{"compound": "cubic Ra2PrNbO6", "space_group": "Fm-3m", "method": "ML-DFT-r2SCAN", "minimum lattice contribution to the thermal conductivity [W/(m K)]": 1.0}
{"compound": "triclinic K2Na3AgPb3F18", "space_group": "P1", "method": "ML-DFT-r2SCAN", "minimum lattice contribution to the thermal conductivity [W/(m K)]": 0.61}
{"compound": "tetragonal YIr2GeSi", "space_group": "P4/nmm", "method": "ML-DFT-r2SCAN", "remark": "probably metallic, and in good metals electrons carry most of the heat", "minimum lattice contribution to the thermal conductivity [W/(m K)]": 0.82}
{"compound": "orthorhombic NbMnCoPt", "space_group": "Pmmm", "method": "ML-DFT-r2SCAN", "remark": "probably metallic, and in good metals electrons carry most of the heat", "minimum lattice contribution to the thermal conductivity [W/(m K)]": 1.0}
{"compound": "CaY2(SbO4)2F2", "space_group": "P212121", "method": "ML-DFT-r2SCAN", "minimum lattice contribution to the thermal conductivity [W/(m K)]": 1.3}
{"compound": "triclinic C24H24CuN6O8S2", "space_group": "P-1", "method": "ML-r2SCAN+rVV10", "minimum lattice contribution to the thermal conductivity [W/(m K)]": 1.0}
{"compound": "orthorhombic SrYCuTe2Se", "space_group": "Cmcm", "method": "ML-DFT-r2SCAN", "minimum lattice contribution to the thermal conductivity [W/(m K)]": 0.51}
{"compound": "trigonal Cr2GeSe6", "space_group": "P-31m", "method": "ML-r2SCAN+rVV10", "remark": "probably metallic, and in good metals electrons carry most of the heat", "minimum lattice contribution to the thermal conductivity [W/(m K)]": 0.54}